Rb2PtH2 in I4/mmm; ML-DFT (r2SCAN); stabilisation energy of the hole polaron: 124 meV
Cu2CdSnSe3S in Cm, no. 8, Sb_Sn, in the growth environment that most promotes this defect; ML-r2SCAN+rVV10 with HSE06 band edges (remark: further charges may be stable); formation energy at the VBM for charge state 0: 0.9 eV